{"formula": "Y₃Zr₂Sc₃Sn₄Pt", "sg": "R3", "xc": "ML-r2SCAN", "reflectance at a wavelength of 650 nm [%]": 49.7}
{"formula": "Y₂Tc₆AgGe₇Bi₃", "sg": "P-4m2", "xc": "ML-r2SCAN", "reflectance at a wavelength of 650 nm [%]": 48.2}
{"formula": "Al₄Zn₃Ge", "sg": "P4/mmm", "xc": "ML-r2SCAN", "reflectance at a wavelength of 650 nm [%]": 83.5}
{"formula": "Ti₃WGe₄Sb₄", "sg": "P4mm", "xc": "ML-r2SCAN", "reflectance at a wavelength of 650 nm [%]": 52.8}
{"formula": "LaY₂Sc₂Al₆Pd₈", "sg": "Cm", "xc": "ML-r2SCAN", "reflectance at a wavelength of 650 nm [%]": 57.0}
{"formula": "LaYInAu", "sg": "Amm2", "xc": "ML-r2SCAN", "reflectance at a wavelength of 650 nm [%]": 55.5}
{"formula": "Tb4InBi3As4Pd8", "sg": "R-3m", "xc": "ML-r2SCAN+rVV10", "reflectance at a wavelength of 650 nm [%]": 52.2}
{"formula": "ZnInBi₂", "sg": "P4/mmm", "xc": "ML-r2SCAN", "reflectance at a wavelength of 650 nm [%]": 75.6}
{"formula": "Y5Cu2Sn2Bi5Ru2", "sg": "P3m1", "xc": "ML-r2SCAN+rVV10", "reflectance at a wavelength of 650 nm [%]": 48.3}
{"formula": "Ta₃Mo₂B₆", "sg": "Cmmm", "xc": "ML-r2SCAN", "reflectance at a wavelength of 650 nm [%]": 58.3}
{"formula": "Si₂CuGa", "sg": "Immm", "xc": "ML-r2SCAN", "reflectance at a wavelength of 650 nm [%]": 53.3}
{"formula": "Ca₃LaAgAu", "sg": "I422", "xc": "ML-r2SCAN", "reflectance at a wavelength of 650 nm [%]": 67.1}